amorphous Al44Si41P15 oxynitride with 45% N
functional: ML-r2SCAN+rVV10
remark: a learned potential made the glass
mass density (ρ): 2.94 g/cm3

La0.5Ta0.38Hf0.12O1.94 glass
functional: ML-r2SCAN+rVV10
remark: a learned potential made the glass
mass density (ρ): 7.36 g/cm3

Si0.81Li0.19O1.715 glass
functional: ML-r2SCAN+rVV10
remark: a learned potential made the glass
mass density (ρ): 2.26 g/cm3

Hf0.6Te0.4O2 glass
functional: ML-r2SCAN+rVV10
remark: a learned potential made the glass
mass density (ρ): 7.42 g/cm3

glassy Ni0.4Al0.39Fe0.17P0.04
functional: ML-r2SCAN
remark: a learned potential made the glass
mass density (ρ): 6.03 g/cm3

Sn0.51Ca0.36Al0.13O1.575 glass
functional: ML-r2SCAN+rVV10
remark: a learned potential made the glass
mass density (ρ): 5.00 g/cm3

glassy Fe0.69Ca0.17Si0.14
functional: ML-r2SCAN
remark: a learned potential made the glass
mass density (ρ): 5.36 g/cm3

amorphous Mo59Zr41 oxide
functional: ML-r2SCAN+rVV10
remark: a learned potential made the glass
mass density (ρ): 5.03 g/cm3